Estimated by a model fitted to DFT

{"compound": "monoclinic HfO2", "space_group": "P2_1/c, no. 14", "system": "(W_Hf + Fe_Hf) complex", "method": "estimated HSE", "remark": "shallow levels aren't counted", "(3+/2+) CTL below the CBM [eV]": 5.43}
{"compound": "bromellite (BeO)", "system": "(N_i + B_Be) complex", "method": "ML-predicted HSE", "binding energy of the complex for (B_Be–N_i)[2−] formed from B_Be[1−] + N_i[1−] (isolated defects minus complex) [eV]": 3.19}
{"compound": "ZnO", "space_group": "P63mc", "system": "Nb migration by the vacancy mechanism, wurtzite, on Zn's site, paired with a vacancy of Zn, charge 0", "method": "ML-r²SCAN", "migration barrier [eV]": 1.7}
{"compound": "2H-AlN", "system": "(C_N + As_N) complex", "method": "ML-estimated HSE", "binding energy of the complex for (As_N–C_N)[1+] formed from As_N[1+] + C_N[0] (isolated defects minus complex) [eV]": 1.39}
{"compound": "4H-SiC", "system": "migration of the Zn_Si–v_Si pair, charge state 0", "method": "ML-predicted r²SCAN", "migration barrier [eV]": 4.79}
{"compound": "LiTaO3", "space_group": "R3c", "system": "N migration by the interstitial mechanism, rhombohedral, charge -1", "method": "ML-estimated r²SCAN", "migration barrier [eV]": 1.08}
{"compound": "rutile SnO2", "space_group": "P42/mnm", "system": "Nb on Sn's site next to interstitial N", "method": "ML-predicted HSE", "binding energy of the complex for (Nb_Sn–N_i)[3+] formed from Nb_Sn[1+] + N_i[2+] (isolated defects minus complex) [eV]": -0.49}
{"compound": "beta-Si3N4", "space_group": "P63/m", "system": "Al on Si's site next to Sr on Si's site", "method": "surrogate HSE", "remark": "shallow levels aren't counted", "(1+/0) CTL above the VBM [eV]": 0.63}
{"compound": "zinc-blende ZnTe", "system": "(O_Te + Ca_Zn) complex", "method": "ML-HSE", "binding energy of the complex for p-type limit, EF = Ev (isolated defects minus complex) [eV]": 0.72}
{"compound": "InGaZnO4", "space_group": "P2/m, no. 10", "system": "(Si_In + As_In) complex, ordered arrangement of the alloy atoms", "method": "ML-estimated HSE", "remark": "shallow levels aren't counted", "(3+/1+) CTL above the VBM [eV]": 2.28}
{"compound": "C", "space_group": "Fd-3m, no. 227", "system": "(v_C + Bi_C) complex", "method": "ML-predicted HSE", "remark": "shallow levels aren't counted", "(2−/3−) CTL above the VBM [eV]": 5.28}
{"compound": "bixbyite In2O3", "space_group": "Ia-3", "system": "Al on In's site next to Mo on In's site", "method": "estimated HSE", "remark": "shallow levels aren't counted", "(3+/2+) CTL below the CBM [eV]": 0.91}
{"compound": "rutile GeO2", "system": "(Y_Ge + Cl_O) complex", "method": "ML-predicted HSE", "binding energy of the complex for (Cl_O–Y_Ge)[0] formed from Cl_O[1+] + Y_Ge[1−] (isolated defects minus complex) [eV]": 0.64}
{"compound": "α-Al2O3", "space_group": "R-3c, no. 167", "system": "(O_i + Se_O) complex", "method": "ML-estimated HSE", "binding energy of the complex for (Se_O–O_i)[2+] formed from Se_O[2+] + O_i[0] (isolated defects minus complex) [eV]": 1.54}
{"compound": "wurtzite GaN", "system": "(Hf_Ga + Ag_Ga) complex", "method": "surrogate HSE", "binding energy of the complex for (Ag_Ga–Hf_Ga)[1−] formed from Ag_Ga[2−] + Hf_Ga[1+] (isolated defects minus complex) [eV]": 1.07}
{"compound": "alpha-quartz SiO2", "space_group": "P3_221, no. 154", "system": "(B_Si + As_Si) complex", "method": "ML-estimated HSE", "binding energy of the complex for (As_Si–B_Si)[1+] formed from As_Si[1+] + B_Si[0] (isolated defects minus complex) [eV]": 0.28}
{"compound": "c-Si", "system": "(P_Si + Ag_Si) complex", "method": "ML-predicted HSE", "binding energy of the complex for (Ag_Si–P_Si)[1−] formed from Ag_Si[2−] + P_Si[1+] (isolated defects minus complex) [eV]": 1.43}
{"compound": "cubic Sc2O3", "system": "(S_O + Cl_O) complex", "method": "ML-estimated HSE", "binding energy of the complex for (Cl_O–S_O)[5+] formed from Cl_O[1+] + S_O[4+] (isolated defects minus complex) [eV]": -0.25}
{"compound": "zinc-blende ZnS", "system": "vanadium at an interstitial site complexed with an Y-on-Zn substitution", "method": "surrogate HSE", "binding energy of the complex for (Y_Zn–vanadium_i)[3+] formed from Y_Zn[1+] + vanadium_i[2+] (isolated defects minus complex) [eV]": -0.67}
{"compound": "ZB InP", "system": "(Zr_In + B_In) complex", "method": "ML-estimated HSE", "binding energy of the complex for neutral pair from neutral constituents (isolated defects minus complex) [eV]": -0.02}
{"compound": "ZrSiO4", "space_group": "I41/amd", "system": "Cl on O's site next to a vacancy of O", "method": "ML-HSE", "binding energy of the complex for EF = Ev + Eg/2 (isolated defects minus complex) [eV]": 0.16}
{"compound": "rhombohedral LaAlO3", "space_group": "R-3c, no. 167", "system": "(v_Al + Ag_La) complex", "method": "estimated HSE", "remark": "shallow levels aren't counted", "(2+/1+) CTL above the VBM [eV]": 0.22}
{"compound": "ordered Hf0.5Zr0.5O2", "space_group": "Pc, no. 7", "system": "(v_Hf + Al_Hf) complex, ordered arrangement of the alloy atoms", "method": "ML-estimated HSE", "binding energy of the complex for Fermi level at the host's own trapped hole's level (isolated defects minus complex) [eV]": 0.99}
{"compound": "TiO2", "space_group": "I41/amd", "system": "Ni migration by the interstitial mechanism, anatase, charge +3", "method": "ML-r²SCAN", "migration barrier [eV]": 0.86}
{"compound": "monoclinic ZrO2", "space_group": "P21/c", "system": "interstitial H next to interstitial Ni", "method": "estimated HSE", "binding energy of the complex for (H_i–Ni_i)[3+] formed from H_i[1+] + Ni_i[2+] (isolated defects minus complex) [eV]": -0.18}
{"compound": "zinc-blende GaAs", "space_group": "F-43m", "system": "Al on Ga's site next to Te on As's site", "method": "surrogate HSE", "binding energy of the complex for p-type limit, EF = Ev (isolated defects minus complex) [eV]": -0.01}
{"compound": "zinc-blende ZnSe", "system": "Zr interstitial migration, charge state +2", "method": "surrogate r²SCAN", "migration barrier [eV]": 1.46}